Calculated results with some random noise added

## LaAlO3 [R-3c], +2 state of the Hf interstitial, rhombohedral, unpaired electrons: 2
approximate r2SCAN results
remark: In HSE06 the form with 0 unpaired electrons is 0.05 eV lower, and its own barrier is 2.66 eV
long-range migration barrier (in all three dimensions): 2.53 eV

## polar orthorhombic HfO2, Sr on Hf's site
approximate HSE06 results
transition level above valence band (0/-2): 1.5 eV